# Neural-network predictions for known or invented materials (not simulated directly)

Calculations on a cubic Xe(100)/rhombohedral Bi2Te3(0001) stack with ML-r²SCAN+rVV10 (remark: this method failed a lab check) yield a work of separation of 0.15 J/m^2.

With ML-r2SCAN meta-GGA, we obtain for the LaOs2/Si(100) interface, with interfacial W an interfacial energy γ of -0.28 J/m^2.

Calculations on interstitial Ni in Ni3TaS4 (P-43m) with ML-r²SCAN with HSE06 band edges (remark: further charges may be stable) yield a (+/0) CTL above the VBM of 1.08 eV.

Calculations on the NbC/Si(110) interface, with interfacial Au with ML-r²SCAN with HSE06 band edges (remark: this method failed a lab check) yield an electron Schottky barrier of 0.44 eV.

Calculations on SbIn(BO3)2 (P-1) with ML-HSE06 hybrid DFT yield an ion-clamped dielectric constant of 3.65.

With ML-r²SCAN+rVV10, we obtain for a cubic VH2(111)/L12-ordered CuAu3(100) stack (remark: this method failed a lab check) a work of separation of 2.28 J/m^2.

With ML-HSE06 hybrid DFT, we obtain for triclinic Y7FeTe8P8Se21S3 (1-11) (P1) (from the bulk band edges) an E_vac − E_VBM of 6.00 eV.

Calculations on BL CuBiSb2Se6 (SG #148) with ML-r²SCAN+rVV10 (remark: this method failed a lab check) yield a work of separation of 0.334 J/m^2.

Calculations on an In0.0625Al0.625Ga0.3125N/Ga0.8125In0.1875N heterostructure, (0001) orientation, at the in-plane lattice constant of GaN with ML-HSE06+SOC (remark: this method failed a lab check) yield a conduction band discontinuity ΔE_c (positive if higher in In0.1875Ga0.8125N) of -1.05 eV.

Calculations on I41/amd YSi2(001) on Ia-3 AgSbF6(100) with ML-r²SCAN+rVV10 with HSE06 band edges (remark: this method failed a lab check) yield an electron Schottky barrier of 0.29 eV.

Calculations on O solute in Mo at 400 K with ML-r2SCAN meta-GGA yield a grain-boundary segregation free energy ΔG_seg of -2.66 eV.

Calculations on interstitial Sc diffusion in tetragonal ScVO4 (I41/amd) (ion charge: 3, path: the easiest) with ML-r²SCAN on a learned potential's paths yield a migration barrier of 1.06 eV.

With ML-r2SCAN meta-GGA, we obtain for tetragonal Y3Mn2Ga4Ni2 (P4/mmm) a formation energy per atom of -0.53 eV atom⁻¹.

With an ML model of the study of adsorption in HSE06 (starting from r²SCAN's structures), we obtain for the (01-12) surface of CdGe(BO3)2 (R-3) an adsorption energy E_ads of CO calculated with the HSE06 hybrid functional of -0.28 eV.

Calculations on Ru substituting for Ti in rhombohedral BaTiF6 (R-3m) (in the growth regime where the defect forms most readily) with ML-r²SCAN with HSE06 band edges (remark: further charges may be stable) yield a ΔH_f (E_F = E_VBM + E_g/2) of 0.00 eV.

Calculations on orthorhombic Y4BiPt6Se12 (Pmmm) with ML-r²SCAN+rVV10 yield a formation energy per atom of -1.09 eV atom⁻¹.

Calculations on the IrO2(110)–SnS monolayer interface with ML-r²SCAN+rVV10 yield an unrelaxed work of separation W_sep of 2.58 J/m^2.

With ML-r²SCAN+U, we obtain for trigonal Sc16Ni7Sb8RhO48 (P-31m) a formation energy per atom of -2.61 eV atom⁻¹.

With ML-HSE06 hybrid DFT, we obtain for rhombohedral In3P6N13 (R3m) (remark: without LO-TO splitting) a highest-frequency Γ mode without LO–TO splitting of 1300 cm^-1.

With ML-r²SCAN with HSE06 band edges, we obtain for the PdCu/4H-SiC(0001) interface (remark: this method failed a lab check) an electron Schottky barrier of 1.57 eV.

With ML-r²SCAN+rVV10, we obtain for amorphous Ge0.23Te0.65Se0.12 (remark: a learned potential made the glass) a Young modulus of 19.0 GPa.

With ML-r2SCAN meta-GGA, we obtain for trigonal Cd3TeSe2 (P3m1) a predicted E_g of 0.55 eV.

Calculations on monoclinic Li3InCr2O6 (C2/m) with ML-r2SCAN meta-GGA yield a formation energy per atom of -2.25 eV atom⁻¹.

Calculations on amorphous Si0.79Na0.21O1.68 with ML-r²SCAN+rVV10 (remark: a learned potential made the glass) yield a dens. of 2.28 g/cm^3.